Approximate values from a learned model:

[ML-r²SCAN+rVV10 with HSE06 band edges] Fm-3m Rh(111) on I4/m XeIF7(001) (remark: this method failed a lab check): Schottky barrier height for electrons = 0.96 eV
[ML-r²SCAN+rVV10 with HSE06 band edges] tetragonal MnIr (110)/orthorhombic GdScO3 (001) interface (remark: this method failed a lab check; 4f levels left out): Schottky barrier height for electrons = 3.29 eV
[ML-r²SCAN+rVV10 with HSE06 band edges] CrB-type TaB (010)/cubic CaO (100) interface (remark: this method failed a lab check): Schottky barrier height for electrons = 0.87 eV
[ML-r²SCAN+rVV10 with HSE06 band edges] P-6m2 NbN(10-11) on P-3m1 La2O2Se(01-11) (remark: this method failed a lab check): Schottky barrier height for electrons = 0.64 eV
[ML-r²SCAN+rVV10 with HSE06 band edges] α-Al (100)/trigonal La2O2S (01-11) interface (remark: this method failed a lab check): Schottky barrier height for electrons = 0.98 eV
[ML-r²SCAN+rVV10 with HSE06 band edges] bct In (110)/orthorhombic Zn2SnO4 (001) [spinel (100)] interface (remark: this method failed a lab check): Schottky barrier height for electrons = 0.03 eV
[ML-r²SCAN+rVV10 with HSE06 band edges] cubic TiW (100) [bcc (100)]/rhombohedral LaCuO2 (01-12) interface (remark: this method failed a lab check): Schottky barrier height for electrons = 1.11 eV
[ML-r²SCAN+rVV10 with HSE06 band edges] P63/mmc Sr(10-10) on C2/m MgV2O6(001) (remark: this method failed a lab check): Schottky barrier height for electrons = 0.48 eV
[ML-r²SCAN+rVV10 with HSE06 band edges] NaCl-type HoAs (100)/trigonal MgAl2C2 (0001) interface (remark: this method failed a lab check; 4f levels left out): Schottky barrier height for electrons = 1.95 eV
[ML-r²SCAN+rVV10 with HSE06 band edges] face-centered cubic Rh (110)/mullite-type Bi2Al4O9 (001) interface (remark: this method failed a lab check): Schottky barrier height for electrons = 1.69 eV
[ML-r²SCAN+rVV10 with HSE06 band edges] hexagonal PdTe (10-10)/cubic Ge (100) interface, fit 3 (remark: this method failed a lab check): Schottky barrier height for electrons = 0.71 eV
[ML-r²SCAN+rVV10 with HSE06 band edges] rhombohedral PdCoO2 (01-12)/cubic SrTiO3 (100) interface, fit 2 (remark: this method failed a lab check): Schottky barrier height for electrons = 0.66 eV
[ML-r²SCAN+rVV10 with HSE06 band edges] tetragonal ZrH2 (101)/tetragonal Sm2O2Te (101) interface (remark: this method failed a lab check; 4f levels left out): Schottky barrier height for electrons = 0.64 eV
[ML-r²SCAN+rVV10 with HSE06 band edges] cubic ScPt3 (100)/TiO2 (100) (P42/mnm) interface, fit 3 (remark: this method failed a lab check): Schottky barrier height for electrons = 0.50 eV
[ML-r²SCAN+rVV10 with HSE06 band edges] orthorhombic YSi (010)/rosiaite-type PbSb2O6 (10-12) interface (remark: this method failed a lab check): Schottky barrier height for electrons = 0.24 eV
[ML-r²SCAN+rVV10 with HSE06 band edges] tetragonal CoPt (001)/monoclinic YTaO4 (001) interface (remark: this method failed a lab check): Schottky barrier height for electrons = 1.43 eV